{"compound": "ScAs(100) on a Pt₆Si₅(001) substrate", "method": "ML-r2SCAN+rVV10", "remark": "this method failed a lab check", "work of interfacial separation [J m-2]": 1.90}